Learned estimates of DFT results for materials that may not exist (not calculations)

| formula | symmetry | theory | average linear thermal expansion coefficient at room temperature [ppm/°C] |
|---|---|---|---|
| ZnGa2O4 | Fd-3m | ML-r2SCAN meta-GGA | 6.6 |